Rough figures, taken from calculations and perturbed at random.

The short answer is that the approximate r²SCAN+rVV10 with HSE06 band edges hole injection barrier for Fm-3m ScAs(100) on Cmcm BaCu4S3(010) (remark: this method failed a lab check: a barrier's change between two metals on one substrate) is 1.03 eV.
Approximate r2SCAN puts the metastable acceptor ionization energy (0/-1) for Si at the La position in A-La2O3 at 4.43 eV.
Entry for the Σ5(210) Rh GB interstitially co-doped with Si at position 1 and P at position 2: approximate r²SCAN (Ansatz, on a learned potential's structure, coarse mesh) segregation energy per defect = -0.9 eV.
For reference, the approximate r2SCAN acceptor ionization energy (0/-1) for Mg on Al's site next to Mg on Al's site in theta-Al2O3 (C2/m) is 0.48 eV.
System: a complex of N at the O position and Si at the Al position in rhombohedral perovskite LaAlO3; functional: approximate r2SCAN; complex binding energy for N_O^{0} + Si_Al^{+1} → (N_O-Si_Al)^{+1} (energy cost of separating the pair): 0.5 eV.
In the case of a complex of Ge at the Ga position and Si at the Ga position in monoclinic Ga2O3, the complex binding energy for Fermi energy at the conduction band edge (energy cost of separating the pair) from approximate HSE06 is about 0.02 eV.
The approximate r²SCAN (Ansatz, on a learned potential's structure, mesh ang: 20) prediction for the segregation energy per defect of the rhodium Σ19(331) boundary with S incorporated interstitially at position no. 1 is -1.6 eV.
Approximate r2SCAN predicts the interfacial segregation energy relative to bulk GaN for the Al0.25Ga0.75N/GaN(0001) heterojunction with an interfacial H interstitial (2.85 x 10^14 cm^-2) to be 0.03 eV.
The approximate r2SCAN value of the lowest total energy found for defects 4.54 Å apart minus that of the nearest pair in the +1 charge state for Lu on Hf's site next to W on Hf's site in monoclinic HfO2 (P21/c) is 0.10 eV.
Evaluating the interfacial segregation energy relative to bulk GaN for Zn in place of Al or Ga at the interface of Al0.25Ga0.75N on GaN(0001) (2.85×10¹⁴ per cm²) with approximate r2SCAN gives 0.01 eV.
For the Ge/Si(001) heterojunction with O incorporated interstitially at the interface (0.84 x 10^14 cm^-2) (remark: a nearly equal site gives another shift), the shift in the band lineup of Ge with respect to Si expected from approximate r2SCAN is 0.0 eV.
The migration barrier Em in the [0 0 1] direction for H migration by the interstitial mechanism in HfO2 (Pca21, polar orthorhombic, charge +1), according to approximate HSE06, is about 0.46 eV.
